{"formula": "Zr5InGaBi5", "sg": "P6_3/mcm", "xc": "ML-DFT-r2SCAN", "shear modulus of elasticity [GPa]": 46.6}
{"formula": "CuSiP2", "sg": "I-42d", "xc": "ML-DFT-r2SCAN", "estimated bandgap energy [eV]": 0.00}
{"formula": "Nd2YIn3O9", "sg": "P6_3cm", "case": "(10-10) facet", "xc": "ML-r²SCAN+rVV10", "specific surface energy [J/m²]": 1.28}
{"formula": "K2Zn12Co3Hg2", "sg": "P-3", "xc": "ML-DFT-r2SCAN", "bare plasma frequency ωpl [eV]": 3.12}
{"formula": "Sc2CuFeO5", "sg": "Pmn2_1", "xc": "ML-r²SCAN+U", "shear modulus of elasticity [GPa]": 55}
{"formula": "CsRh2Sb", "sg": "C2/m", "case": "(001) facet", "xc": "ML-RPBE", "ΔE_ads(OH) at the RPBE level [eV]": -0.37}
{"formula": "L12 HfIr3", "case": "(100) facet", "xc": "ML-DFT-r2SCAN", "specific surface energy [J/m²]": 3.07}
{"formula": "Ti2NbV8Sb", "sg": "Cm", "xc": "ML-r²SCAN, quasi-harmonic to first order", "mean linear thermal expansion coefficient at 300 K from r2SCAN [ppm/K]": 8.0}
{"formula": "Ca10Br6Cl4O5", "sg": "P1", "xc": "ML-DFT-r2SCAN", "shear modulus of elasticity [GPa]": 18.2}
{"formula": "ZnCO3", "sg": "R-3c", "case": "N on O's site", "xc": "ML-r²SCAN with HSE06 band edges", "remark": "further charges may be stable", "(0/−) defect level above the top of the valence band [eV]": 2.56}
{"formula": "Y2ScAl3Zn6", "sg": "I4/mmm", "case": "neutral aluminum vacancy (VAl), Al-rich", "xc": "ML-DFT-r2SCAN", "E_f [eV]": 1.55}
{"formula": "LiSn2S4Br", "sg": "Cmcm", "case": "(001) facet", "xc": "ML-DFT-r2SCAN", "specific surface energy [J/m²]": 0.15}
{"formula": "Lu2GeO5", "sg": "P2_1/c", "xc": "ML-DFT-r2SCAN", "shear modulus of elasticity [GPa]": 58}
{"formula": "interface of SrZrO3 with SrSnO3, pseudomorphic on PbHfO3(001)", "xc": "an ML model of a dielectric-dependent hybrid + SOC", "remark": "this method failed a lab check", "conduction band offset Ec(SrSnO3) − Ec(SrZrO3) [eV]": -2.01}
{"formula": "NaTaO2F2", "sg": "P2_1/c", "case": "(10-2) facet, from the bulk band edges", "xc": "ML-DFT-HSE06", "IP [eV]": 9.07}
{"formula": "NaLiSb2Se4", "sg": "Imma", "xc": "ML-r²SCAN+rVV10", "directionally averaged lattice thermal conductivity κl at 300 K for a monoisotopic composition (Peierls–Boltzmann equation, r2SCAN) [W/(m·K)]": 1.09}
{"formula": "BaAlGeN3", "sg": "Cc", "xc": "ML-DFT-HSE06", "formation enthalpy [eV per atom]": -0.82}
{"formula": "Zr5Ga3N2", "sg": "R-3m", "case": "(0001) facet", "xc": "an ML model of the study of adsorption in HSE06 (starting from r²SCAN's structures)", "HSE06 adsorption energy of OH [eV]": -2.72}
{"formula": "Ba2Ga3Ge5", "sg": "P-4m2", "case": "(100) surface", "xc": "ML-DFT-r2SCAN", "electron work function [eV]": 3.52}
{"formula": "interface of GaAsP (12.5% P) with GaAsP (68.75% P), pseudomorphic on ZnSe0.8125Te0.1875(110)", "xc": "ML-HSE06 + SOC", "remark": "this method failed a lab check", "conduction band offset Ec(GaAs0.3125P0.6875) − Ec(GaAs0.875P0.125) [eV]": 0.18}
{"formula": "WCoSiB metallic glass (atomic ratio W:Co:Si:B = 57:27:4:12)", "xc": "ML-DFT-r2SCAN", "remark": "a learned potential made the glass; the modulus is about 15% above a fully relaxed glass's", "modulus of elasticity in tension [GPa]": 228}
{"formula": "amorphous N91Al9 oxide", "xc": "ML-r²SCAN+rVV10", "remark": "a learned potential made the glass", "volumetric mass density [g/cm³]": 3.24}
{"formula": "LaRu2P2", "sg": "I4/mmm", "case": "(110) facet", "xc": "ML-DFT-r2SCAN", "specific surface energy [J/m²]": 1.33}
{"formula": "interface of In0.6875Al0.3125As0.3125P0.6875 with AlP, pseudomorphic on GaAs(001)", "xc": "ML-HSE06 + SOC", "remark": "this method failed a lab check", "valence band offset Ev(In0.6875Al0.3125As0.3125P0.6875) − Ev(AlP) [eV]": 0.55}
{"formula": "Rb3NbTe2S2", "sg": "Fmm2", "xc": "ML-r²SCAN+rVV10", "effective hole mass [m₀]": 1.07}
{"formula": "Zr", "sg": "P6_3/mmc", "case": "dilute Pd impurity", "xc": "ML-DFT-r2SCAN", "solution energy relative to the elemental solute [eV]": -0.47}
{"formula": "interface of AlAsP (68.75% P) with In0.6875Al0.3125As0.625P0.375, pseudomorphic on Hg0.125Mg0.875Se(001)", "xc": "ML-HSE06 + SOC", "remark": "this method failed a lab check", "conduction band offset Ec(In0.6875Al0.3125As0.625P0.375) − Ec(AlAs0.3125P0.6875) [eV]": 0.09}
{"formula": "InAlFeF6", "sg": "C2", "xc": "ML-r²SCAN+U and HSE06", "ε(0)": 12.1}
{"formula": "Sn(100)–YAlO3(100) (orthorhombic perovskite type) interface", "xc": "ML-r²SCAN+rVV10 with HSE06 band edges", "φBn [eV]": 3.18}
{"formula": "Ba7ZnNb16O48", "sg": "Pm", "case": "aluminum at the zinc position (AlZn)", "xc": "ML-r²SCAN with HSE06 band edges", "remark": "further charges may be stable", "(0/−) defect level above the top of the valence band [eV]": 3.98}
{"formula": "Ba4Ca4Cu4SbAs7", "sg": "Cm", "xc": "ML-r²SCAN and r²SCAN+rVV10", "ε∞": 11.4}
{"formula": "NiSe2O5", "sg": "Pbcn", "case": "(110) facet, from the bulk band edges", "xc": "ML-DFT-r2SCAN", "IP [eV]": 6.68}